Summary
Tl0.94Mo3Se2.8Pd0.2 (P63/m, No. 176)
ML-estimated c-axis length: 1.032 nm